Estimates for ideal, clean interfaces

With surrogate r2SCAN+rVV10, we obtain for tetragonal Ta2Ni(110) deposited on orthorhombic CrSBr(001) (remark: this method failed a lab check: work of separation) a work of separation of 0.82 J/m².